- hexagonal CdS(11$\bar{2}$0)/monoclinic Sc$_{2}$Si$_{2}$O$_{7}$(110) junction: ML-r2SCAN+rVV10 with HSE06 band edges valence band offset E$_{v}$(film) − E$_{v}$(substrate) 2.13 eV